* AuIrSr₄ [P2₁/m]: ML-r2SCAN meta-GGA ΔH_f -0.39 eV/atom
* Ga₂Zn₃Sr₂ [C2/m]: ML-r2SCAN meta-GGA ΔH_f -0.32 eV/atom